Values estimated by a neural network for materials that may not exist

ML-r2SCAN meta-GGA gives Co7Ir (I4/mmm) a highest plasma frequency of 6.18 eV.

ML-r2SCAN+rVV10 gives Y3Ge2Se (P-3m1) a highest plasma frequency of 3.46 eV.

ML-r2SCAN+rVV10 predicts that Bi7MnSb24Se48 (Cm) has a highest plasma frequency of 1.28 eV.

ML-r2SCAN meta-GGA predicts that Ti13S24 (P-1) has a highest plasma frequency of 2.01 eV.

ML-r2SCAN meta-GGA predicts that V2B3Au2 (R-3m) has a highest plasma frequency of 4.35 eV.

ML-r2SCAN meta-GGA gives YSiCu (C2/m) a highest plasma frequency of 3.52 eV.

ML-r2SCAN+rVV10 gives SrLaY2Sb2 (P63/mmc) a highest plasma frequency of 2.85 eV.

ML-r2SCAN meta-GGA predicts that Ba3Sr3Pd6Au16 (Immm) has a highest plasma frequency of 3.91 eV.

ML-r2SCAN meta-GGA predicts that BaSrCa2Rh (P4/mmm) has a highest plasma frequency of 3.05 eV.

ML-r2SCAN meta-GGA gives CrCu2NiIr2Pt2 (I4mm) a highest plasma frequency of 4.68 eV.

ML-r2SCAN meta-GGA gives TbRu2P2 (P4/nmm) a highest plasma frequency of 4.79 eV.

ML-r2SCAN+rVV10 gives Sc6IrSe3S2 (C2/m) a highest plasma frequency of 2.85 eV.

ML-r2SCAN meta-GGA predicts that Eu2YbNbO6 (C2/m) has a highest plasma frequency of 0.72 eV.

ML-r2SCAN meta-GGA gives Fe8Ni (I4/mmm) a highest plasma frequency of 6.07 eV.

ML-r2SCAN meta-GGA predicts that ZnRhPd2B (P4/mmm) has a highest plasma frequency of 2.06 eV.

ML-r2SCAN meta-GGA predicts that Sc5MnAg4 (P4/mmm) has a highest plasma frequency of 4.69 eV.

ML-r2SCAN meta-GGA gives Zn2ZrAs2 (P-3m1) a highest plasma frequency of 4.32 eV.

ML-r2SCAN meta-GGA gives Pd2Cu3 (Cmcm) a highest plasma frequency of 6.05 eV.

ML-r2SCAN meta-GGA predicts that SnTaIr (P4/nmm) has a highest plasma frequency of 2.86 eV.

ML-r2SCAN meta-GGA predicts that BaPtCr3 (I4mm) has a highest plasma frequency of 2.60 eV.

ML-r2SCAN meta-GGA gives Ag5S (P-62m) a highest plasma frequency of 4.83 eV.

ML-r2SCAN+rVV10 predicts that SrSbBi (P4/nmm) has a highest plasma frequency of 6.18 eV.

ML-r2SCAN meta-GGA predicts that Sr3Ge4Al2 (C2/m) has a highest plasma frequency of 2.21 eV.

ML-r2SCAN meta-GGA gives Ba6PdAu (R-3) a highest plasma frequency of 1.96 eV.

ML-r2SCAN meta-GGA gives NdGaRu9Pt4 (P1) a highest plasma frequency of 3.49 eV.

ML-r2SCAN meta-GGA predicts that Zn15Cr2In3Pt2 (Pmmn) has a highest plasma frequency of 4.47 eV.

ML-r2SCAN meta-GGA gives Cu4As3Al (P4/mmm) a highest plasma frequency of 6.42 eV.

ML-r2SCAN meta-GGA gives CaPd6Al12 (R-3m) a highest plasma frequency of 2.36 eV.

ML-r2SCAN meta-GGA predicts that Sr2RhMg3Ga4 (P-4m2) has a highest plasma frequency of 5.18 eV.

ML-r2SCAN meta-GGA predicts that Th6Zr15Ti4Mn5 (P4/mmm) has a highest plasma frequency of 2.90 eV.

ML-r2SCAN meta-GGA predicts that CaMn3Au9 (C2/m) has a highest plasma frequency of 4.20 eV.

ML-r2SCAN meta-GGA predicts that Y3Ge (Pnma) has a highest plasma frequency of 1.25 eV.